Wherever a method is named below, the value is a machine-learned estimate of what it would give, not a calculation or measurement. Some random noise has been added.

Using ML-predicted r2SCAN, we find that the film-substrate work of separation (including relaxation, with the impurity remaining on the surface where it is more stable) for Bi(0001) on Mo2C(111) (ζ-Fe2N structure) with Si at 2.7 atoms per nm² where the two meet (remark: not checked against measurements) is 1.0 J/m2.
System: the Hf_i defect at the boundary between Si(001) and a film of amorphous HfTiO4 (remark: an idealized interface; a learned potential made the glass); functional: ML-predicted r2SCAN; segregation energy (final minus initial energy as the dopant leaves the semiconductor interior for the best interface site): -3.1 eV.
For the Ca(111)-on-Ti-ended Ti2AlC(0001) (211 MAX structure) interface carrying Si at 8.3 atoms per nm² (remark: not checked against measurements), ML-predicted r2SCAN gives the interfacial work of separation (both surfaces relaxed, impurity retained by the one that binds it more strongly) as about 2.44 J/m².
We consider one As atom in place of a host Si atom at the junction of Hf5Sn3 and SiGe(001) (remark: an idealized interface), for which the ML-predicted r2SCAN interfacial dopant segregation energy is -1.7 eV.
The entry for a vacancy with two P on neighbouring lattice sites in Si (Fd-3m) with one vanadium atom in an interstitial position attached (remark: all defects neutral) records the ML-predicted HSE06 interstitial-to-cluster binding energy as 2.9 eV.
This section concerns the O vacancy as a nearest neighbour of an interstitial Ru atom in bixbyite In2O3, whose pair dissociation energy (energy needed to split the neutral pair into isolated neutral defects) in ML-predicted HSE06 is 0.9 eV.
The value we adopt for the ML-predicted HSE06 trap binding energy (last interstitial only, all species neutral, positive if trapped) of germanium containing the Nb_i defect attached to a cluster of four P substituted next to a vacancy is 3.0 eV.
As for the nearest-neighbour pair of an extra Ru atom between lattice sites and Mn at an interstitial site in In0.5Ga0.5As, with In and Ga in alternate (001) planes (the real alloy is mostly random) (remark: all defects neutral), the defect-pair binding energy with ML-predicted HSE06 comes out at 2.15 eV.
For reference, the ML-predicted HSE06 neutral binding energy (referenced to the two isolated neutral defects, positive if pairing is favoured) for the Ag_Si substitutional defect and one C atom in place of a host Si atom side by side in SiGe, ordered as zinc blende (the real alloy is random) is 0.2 eV.
If ML-predicted HSE06 is used for the first-neighbour pair formed by a single Ge atom replacing Ti and an interstitial Fe atom in TiO2 (P42/mnm), the resulting pair dissociation energy (energy needed to split the neutral pair into isolated neutral defects) is 0.46 eV.
If you need the dopant segregation energy for Al at a site normally held by Si at the junction of amorphous Al0.6Ti0.4O1.7 and Si(001) (remark: an idealized interface; a learned potential made the glass), ML-predicted r2SCAN gives -0.9 eV.
Our ML-predicted r2SCAN estimate of the film-substrate work of separation (including relaxation, with the impurity remaining on the surface where it is more stable) for an overlayer of Cr(110) on C-ended WC(0001) (tungsten carbide structure) with O at a dose of 9.6e14 cm^-2 at the buried interface (remark: not checked against measurements) is 2.9 J/m².
The entry for an overlayer of Sb(0001) on wurtzite-type GaN(11-20) with Ti at 0.57 monolayer coverage at the buried interface (remark: not checked against measurements) records the ML-predicted r2SCAN work of separation as 1.17 J/m².
The pair binding energy (neutral charge states, negative if unbound) that ML-predicted HSE06 assigns to the nearest-neighbour pair of the Ti-on-Ca substitution and interstitial S in CaF2 (Fm-3m) is about 6.59 eV.
